Provenance: each value below was estimated by a machine-learned model emulating the named method, and none was calculated or measured. Some random noise has been added.

We consider the Vac_As-Bi_As complex in B3 AlAs, for which the estimated HSE06 hybrid DFT binding energy (positive if they attract) (between neutral defects) is 0.5 eV.
The estimated HSE06 hybrid DFT binding energy (positive if they attract) (between neutral defects) for the Te_O-N_i associate in magnesium monoxide (Fm-3m) is 0.3 eV.
Within estimated HSE06 hybrid DFT, the neutral binding energy (referenced to the two isolated neutral defects, positive if pairing is favoured) for the nearest-neighbour pair of phosphorus on the Mo sublattice and sulfur substituting for Mo in single-layer MoTe2 comes to 0.7 eV.
Using estimated HSE06 hybrid DFT, we find that the pair stabilization energy (energy saved by combining two neutral defects into a neutral complex) for a complex of a single nickel atom replacing Te and hydrogen on the Mo sublattice at nearest-neighbour separation in single-layer MoTe2 is 1.83 eV.
Property: binding energy (positive if they attract) (between neutral defects); system: a pair made of interstitial B and interstitial Pt in α-quartz GeO2 (P3121, trigonal); estimated HSE06 hybrid DFT value: 2.85 eV.
At the estimated HSE06 hybrid DFT level, the pair binding energy (energy cost of separating the pair) for neutral defects for the Sb–Mo complex (Sb_O–Mo_i) in wurtzite ZnO is 2.76 eV.
